Learned estimates of DFT results for materials that may not exist (not calculations):

We ran ML-r2SCAN meta-GGA on MnLuGe2 (Cmmm) and found that its bulk modulus K is 86 GPa. When SnPd2Rh4Fe (P4/mmm) is calculated with ML-r2SCAN meta-GGA, the bulk modulus K is 208 GPa.